Estimates from a network trained on simulations (not first-principles results)

Crystal; Symmetry; System; Method; Remark; Result
interface of In0.5625Ga0.4375As0.125P0.875 with Ga0.6875Al0.3125As (substrate: In0.375Al0.625As(001)); -; -; ML-HSE06 + spin-orbit coupling; this method failed a lab check; E_v(In0.5625Ga0.4375As0.125P0.875) - E_v(Al0.3125Ga0.6875As) -0.2 eV
Rb2NaGdH6; Fm-3m; (110) face; ML-r2SCAN; -; E_vac − E_VBM 4.9 eV
Ba3Bi2(PO4)4; C2/c; (11-1) surface, from the bulk band edges; ML-HSE06; -; E_vac − E_VBM 7.3 eV
Ra4TlBi4O15; Immm; -; ML-HSE06; -; predicted energy band gap 0.0 eV
In0.125Ga0.875P/Al0.6875Ga0.3125As0.5625P0.4375 on AlAs0.9375P0.0625(110); -; -; ML-HSE06 + spin-orbit coupling; this method failed a lab check; E_c(Al0.6875Ga0.3125As0.5625P0.4375) - E_c(In0.125Ga0.875P) 0.0 eV
GaAs/Zn0.875Cd0.125S0.5Se0.375Te0.125 on Al0.5625Ga0.4375P(001); -; -; ML-HSE06 + spin-orbit coupling; this method failed a lab check; E_v(GaAs) - E_v(Zn0.875Cd0.125S0.5Se0.375Te0.125) 0.9 eV
Sr6PdPt; Amm2; (115) face; ML-r2SCAN+rVV10; -; work function φ 2.7 eV
InGaGeTe2S2; C2/m; -; ML-r2SCAN; -; effective mass of electrons 0.4 mₑ
amorphous titanium phosphorus oxynitride (P/(Ti+P) = 0.39, N/(N+O) = 0.49); -; -; ML-r2SCAN with HSE06's shift; "a learned potential made the glass; this method failed a lab check"; predicted Tauc optical gap 3.1 eV
Y2Ge2O7; C2/m; Y diffusion via vacancies, ion charge: 3, path: the easiest; ML-r2SCAN on a learned potential's paths; -; migration energy 1.6 eV
CaGaOAs; Pca21; interstitial Li; an ML model of the study of a defect (r2SCAN, against HSE06's band edges); further charges may be stable; ΔH_f of the defect at E_F = E_VBM + E_g/2 in its most favorable growth limit 1.1 eV
amorphous Hf76Zr17Si7 oxide; -; -; ML-r2SCAN with HSE06's shift; "a learned potential made the glass; this method failed a lab check"; predicted Tauc optical gap 5.4 eV
La2TiIr4Ge3; P-4m2; -; ML-r2SCAN; -; formation energy -0.9 eV per atom
Ir5Ta9O30; C2; -; ML-r2SCAN; -; effective mass of electrons 2.2 mₑ
crystalline NbRu/a-Al2O3 interface, interfacial oxygen 4.5 nm⁻²; -; -; ML-r2SCAN; "a learned potential made the glass; this method failed a lab check"; effective work function (EWF) 4.5 eV
rhombohedral MgAl2Se4(0001) contacted by cubic NiMnSb(110); -; -; ML-r2SCAN+rVV10 with HSE06 band edges; this method failed a lab check; electron injection barrier 0.5 eV